Estimates for ideal, clean interfaces

Al(111) on Mo2N(100) (anti-anatase structure) / ML-predicted r²SCAN+rVV10 (remark: this method has passed no lab check, and failed one on pairs that react) / W_sep 2.84 J m-2